- largely disordered Au₃Cr on a-Al₂O₃, interfacial oxygen 2 nm⁻²: ML-r²SCAN (remark: a learned potential made the glass; this method failed a lab check) effective work function 5.35 eV
- Be3Mo on amorphous ZrO2: ML-r²SCAN (remark: a learned potential made the glass; this method failed a lab check) effective work function 3.83 eV